# Output of a DFT surrogate for possibly hypothetical materials

With ML-r2SCAN with HSE06 band edges, we obtain for Cr on the Ga site in SrGa4O7 [No. 31] (at the allowed chemical potentials that minimize its formation energy) (remark: further charges may be stable) a formation energy in the 0 charge state with the Fermi level at the valence band maximum of 1.3 eV. Calculations on Al on the Zn site in ZnAl2SnAs4 [No. 31] (at the allowed chemical potentials that minimize its formation energy) with ML-r2SCAN with HSE06 band edges (remark: further charges may be stable) yield a formation energy in the 0 charge state with the Fermi level at the valence band maximum of 1.0 eV. Calculations on O on the S site in Ag2CdSnSe3S [No. 8] (at the allowed chemical potentials that minimize its formation energy) with ML-r2SCAN with HSE06 band edges (remark: further charges may be stable) yield a formation energy in the 0 charge state with the Fermi level at the valence band maximum of 1.1 eV. Calculations on the H interstitial in NaLi3SiO4 [No. 88] (at the allowed chemical potentials that minimize its formation energy) with ML-r2SCAN with HSE06 band edges (remark: further charges may be stable) yield a formation energy in the 0 charge state with the Fermi level at the valence band maximum of 3.2 eV. Calculations on N on As's site in Sr2Al5As5 [Pnma] (in the growth that favours it most) with ML-r2SCAN+rVV10 with HSE06 band edges (remark: further charges may be stable) yield a formation energy in the 0 charge state with the Fermi level at the valence band maximum of 1.9 eV. Calculations on a S self-interstitial in ordered CaS0.5Se0.5 [No. 8] (at the allowed chemical potentials that minimize its formation energy) with ML-r2SCAN+rVV10 with HSE06 band edges (remark: further charges may be stable) yield a formation energy in the 0 charge state with the Fermi level at the valence band maximum of 1.6 eV. Calculations on Sr on K's site in CsKNaBP2 [P4/nmm] (in the growth that favours it most) with ML-r2SCAN with HSE06 band edges (remark: further charges may be stable) yield a formation energy in the 0 charge state with the Fermi level at the valence band maximum of 1.6 eV. Calculations on F on O's site in KZn2(GdO3)Cl2 [R32] (in the growth that favours it most) with ML-r2SCAN with HSE06 band edges (remark: further charges may be stable) yield a formation energy in the 0 charge state with the Fermi level at the valence band maximum of 2.1 eV. With ML-r2SCAN with HSE06 band edges, we obtain for Si on B's site in ScBO3 [R-3c] (in the growth that favours it most) (remark: further charges may be stable) a formation energy in the 0 charge state with the Fermi level at the valence band maximum of 3.2 eV. Calculations on N on the Th site in ZnThN2 [No. 166] (at the allowed chemical potentials that minimize its formation energy) with ML-r2SCAN with HSE06 band edges (remark: further charges may be stable) yield a formation energy in the 0 charge state with the Fermi level at the valence band maximum of 6.5 eV. Calculations on F on the O site in SrBiO2Br [No. 63] (at the allowed chemical potentials that minimize its formation energy) with ML-r2SCAN with HSE06 band edges (remark: further charges may be stable) yield a formation energy in the 0 charge state with the Fermi level at the valence band maximum of 1.8 eV. With ML-r2SCAN+rVV10 with HSE06 band edges, we obtain for Cr on the Mg site in Mg2In3VS8 [No. 166] (at the allowed chemical potentials that minimize its formation energy) (remark: further charges may be stable) a formation energy in the 0 charge state with the Fermi level at the valence band maximum of 0.8 eV. Calculations on Ge on the Si site in Cu2HgSiTe2Se2 [No. 5] (at the allowed chemical potentials that minimize its formation energy) with ML-r2SCAN+rVV10 with HSE06 band edges (remark: further charges may be stable) yield a formation energy in the 0 charge state with the Fermi level at the valence band maximum of 0.1 eV. Calculations on Ge on the In site in ordered In0.5Ga0.5As [No. 122] (at the allowed chemical potentials that minimize its formation energy) with ML-r2SCAN+rVV10 with HSE06 band edges (remark: further charges may be stable) yield a formation energy in the 0 charge state with the Fermi level at the valence band maximum of 0.6 eV. With ML-r2SCAN with HSE06 band edges, we obtain for a F-site vacancy in ordered Ba0.5Ca0.5AgTeF [No. 99] (at the allowed chemical potentials that minimize its formation energy) (remark: further charges may be stable) a formation energy in the 0 charge state with the Fermi level at the valence band maximum of 2.0 eV. With ML-r2SCAN+rVV10 with HSE06 band edges, we obtain for Ga on the Si site in Ag2CdSiTeS3 [No. 8] (at the allowed chemical potentials that minimize its formation energy) (remark: further charges may be stable) a formation energy in the 0 charge state with the Fermi level at the valence band maximum of 0.8 eV. With ML-r2SCAN with HSE06 band edges, we obtain for Ce on the Ta site in CsTaLa2O6 [No. 31] (at the allowed chemical potentials that minimize its formation energy) (remark: further charges may be stable) a formation energy in the 0 charge state with the Fermi level at the valence band maximum of 1.4 eV. Calculations on Sn on the Sb site in Sb2S3 [No. 62] (at the allowed chemical potentials that minimize its formation energy) with ML-r2SCAN+rVV10 with HSE06 band edges (remark: further charges may be stable) yield a formation energy in the 0 charge state with the Fermi level at the valence band maximum of 0.8 eV. Calculations on Ca on Zn's site in Cs2Zn3Ag2Hg6Te8Se3 [P-1] (in the growth that favours it most) with ML-r2SCAN+rVV10 with HSE06 band edges (remark: further charges may be stable) yield a formation energy in the 0 charge state with the Fermi level at the valence band maximum of 0.9 eV. With ML-r2SCAN with HSE06 band edges, we obtain for Al on the Zn site in ordered Cd0.5Zn0.5S [No. 115] (at the allowed chemical potentials that minimize its formation energy) (remark: further charges may be stable) a formation energy in the 0 charge state with the Fermi level at the valence band maximum of 0.7 eV. Calculations on O on F's site in Ba3HfF10 [Cmcm] (in the growth that favours it most) with ML-r2SCAN with HSE06 band edges (remark: further charges may be stable) yield a formation energy in the 0 charge state with the Fermi level at the valence band maximum of 1.8 eV. Calculations on N on the O site in ZnC2O2 [No. 12] (at the allowed chemical potentials that minimize its formation energy) with ML-r2SCAN with HSE06 band edges (remark: further charges may be stable) yield a formation energy in the 0 charge state with the Fermi level at the valence band maximum of 2.5 eV. Calculations on Gd on the Zn site in ZnBe2Se3 [No. 9] (at the allowed chemical potentials that minimize its formation energy) with ML-r2SCAN with HSE06 band edges (remark: further charges may be stable) yield a formation energy in the 0 charge state with the Fermi level at the valence band maximum of 3.4 eV. Calculations on N on the Se site in ThTeSe [No. 62] (at the allowed chemical potentials that minimize its formation energy) with ML-r2SCAN with HSE06 band edges (remark: further charges may be stable) yield a formation energy in the 0 charge state with the Fermi level at the valence band maximum of 2.0 eV. Calculations on an Y self-interstitial in BeY2Se4 [No. 227] (at the allowed chemical potentials that minimize its formation energy) with ML-r2SCAN with HSE06 band edges (remark: further charges may be stable) yield a formation energy in the 0 charge state with the Fermi level at the valence band maximum of 2.0 eV. With ML-r2SCAN with HSE06 band edges, we obtain for Te on the P site in PdP2 [No. 15] (at the allowed chemical potentials that minimize its formation energy) (remark: further charges may be stable) a formation energy in the 0 charge state with the Fermi level at the valence band maximum of 1.2 eV. Calculations on La on Sr's site in SrCuSbOSe2 [P21/m] (in the growth that favours it most) with ML-r2SCAN with HSE06 band edges (remark: further charges may be stable) yield a formation energy in the 0 charge state with the Fermi level at the valence band maximum of 1.4 eV. With ML-r2SCAN with HSE06 band edges, we obtain for Cu on the La site in Cu2LaScS4 [No. 82] (at the allowed chemical potentials that minimize its formation energy) (remark: further charges may be stable) a formation energy in the 0 charge state with the Fermi level at the valence band maximum of 1.8 eV. With ML-r2SCAN with HSE06 band edges, we obtain for Dy on Ru's site in Sn2GeRuS4 [Cmc21] (in the growth that favours it most) (remark: further charges may be stable) a formation energy in the 0 charge state with the Fermi level at the valence band maximum of 2.6 eV. Calculations on Zr vacancy in ZrNI [R-3m] (in the growth that favours it most) with ML-r2SCAN+rVV10 with HSE06 band edges (remark: further charges may be stable) yield a formation energy in the 0 charge state with the Fermi level at the valence band maximum of 5.9 eV. Calculations on interstitial O in Y2(CO3)3 [I213] (in the growth that favours it most) with ML-r2SCAN with HSE06 band edges (remark: further charges may be stable) yield a formation energy in the 0 charge state with the Fermi level at the valence band maximum of 2.9 eV. Calculations on an O self-interstitial in SrSi2O5 [No. 15] (at the allowed chemical potentials that minimize its formation energy) with ML-r2SCAN with HSE06 band edges (remark: further charges may be stable) yield a formation energy in the 0 charge state with the Fermi level at the valence band maximum of 2.9 eV.